ML-r²SCAN predicts that a Mo₂B contact on AlN(0001) has a specific interfacial energy of 3.0 J m-2.
ML-r²SCAN gives a Pt₂Ge contact on AlP(110) a specific interfacial energy of 0.2 J m-2.